These calculated values have been blurred a little, so none is exact.

As for the (La_Hf–V_O) defect complex in polar orthorhombic HfO2 (Pca21), the transition level ε(+/0) measured from the VBM with approximate PBE0 comes out at 3.75 eV.
The short answer is that the approximate HSE06 E_m in the (0 1 0) plane for Sb diffusing interstitially in orthorhombic YF3 (q=-1) (remark: The r2SCAN search in 64 sites also met a path whose top is at only about 0.5 eV; The lowest form's or the saddle's largest moves, in the smaller cell and then in HSE06, add up to over 0.8 Å, so HSE06's value is less sure) is about 0.45 eV.
Turning to the Se–vacancy pair moving on the C sublattice in diamond-cubic C (q=0) (remark: r2SCAN's barrier changed by +0.40 eV from the smaller supercell to the larger, so it may not be converged in the cell's size; The program warned of excitonic_instability at the lowest form or on the highest hop, so an electronic state may not be the lowest; At the highest saddle the closed shell isn't the lowest electronic state), the approximate HSE06 migration barrier in all three dimensions amounts to 8.7 eV.
With exchange and correlation described by approximate LDA (VASP), the grain boundary segregation energy per defect for a Σ3(111) twin boundary in cobalt with nitrogen replacing the host atom at the small-volume site in a 4-fold supercell is 2.37 eV.
Going by approximate HSE06 + SOC, the segregation energy relative to the bulk for As at film void site 2 (neighbors Zr ×4, Si ×3) in a-Zr0.50Si0.50/Si contact stack sample #2 should be about -1.1 eV.
For a system consisting of lead substituted for germanium or silicon at the interface of Si0.5Ge0.5 grown on Si(111) (1.95×10¹⁴ atoms/cm²) (remark: the alloy is an ordered stand-in), the approximate HSE06 energy of segregation from the silicon interior to the interface is 0.00 eV.
For the VBO (InSbS3 − NaHF2) for Pnma InSbS3(001) on R-3m NaHF2(11-20), the approximate r²SCAN+rVV10 with HSE06 band edges value is 3.08 eV.
Approximate r²SCAN+rVV10 | a Pd (110) [Fm-3m]/YF3 (010) [Pnma] junction (remark: this method failed a lab check: work of separation) | work of separation (WoS) | about 0.50 J/m²
With the approximate HSE06 functional, the interfacial segregation energy relative to bulk Al0.25Ga0.75As for scandium sitting on aluminum or gallium sites where the Al0.25Ga0.75As layer meets the underlying GaAs(001) (1.56×10¹⁴ atoms/cm²) works out to about 0.03 eV.
For a system consisting of the (O_C–V_Si) defect complex in 4H-SiC (P63mc) (remark: v_Si can rearrange into a lower defect), the approximate r2SCAN binding energy of the complex for (O_C-V_Si)^{2-} formed from O_C^{0} + V_Si^{2-} (energy cost of separating the pair) is about 4.56 eV.
The transition level ε(+/0) measured from the VBM obtained with approximate PBE0 for Ca on Hf's site next to Lu on Hf's site in monoclinic HfO2 (P21/c) (remark: the host may rearrange around Ca_Hf–Lu_Hf(+1); the host may rearrange around Ca_Hf–Lu_Hf(0)) is about 0.3 eV.
System: Ru migration by the vacancy mechanism in Ti (P63/mmc, hcp, on Ti's site, paired with a vacancy of Ti); functional: approximate r2SCAN; vacancy formation energy: 2.29 eV.
For the (Sn_In–V_O) defect complex in InGaZnO4 (P2/m, atomically ordered alloy), we find the approximate HSE06 metastable transition level ε(2+/+) measured down from the CBM to be about 1.25 eV.
The short answer is that the approximate r2SCAN unrelaxed work of separation for crystalline TiZrN2 deposited on amorphous HfO2, interfacial oxygen 7 nm⁻² (remark: a learned potential made the glass) is about 4.11 J/m².
The short answer is that the approximate HSE06 interfacial segregation energy relative to bulk Si0.75Ge0.25 for Li in an interfacial interstitial site of the Si-on-Si0.75Ge0.25(001) heterostructure (1.66×10¹⁴ atoms/cm²) (remark: the alloy is an ordered stand-in) is about 0.0 eV.
Using approximate HSE06, we find that the binding energy of the complex for Fermi energy at mid-gap (energy cost of separating the pair) for the (P_Si–Ti_Si) defect complex in 4H-SiC (P63mc) is about 0.08 eV.
For the (Hf_Ga–V_O) defect complex in beta-Ga2O3, we find the approximate PBE0 binding energy of the complex for (Hf_Ga-V_O)^{+} formed from Hf_Ga^{+} + V_O^{0} (energy cost of separating the pair) to be -0.6 eV.
Density functional theory with approximate HSE06 puts the binding energy of the complex for neutral defects (energy cost of separating the pair) for the (P_Si–Sn_Si) defect complex in low quartz (SiO2) at about 1.8 eV.
